Surrogate-model predictions

Q: What does estimated HSE give for Ge on Ga's site next to Sc on Ga's site in zinc-blende GaAs in F-43m?
A: The binding energy Eb (isolated defects minus complex) for Fermi level at the conduction band minimum is 0.01 eV.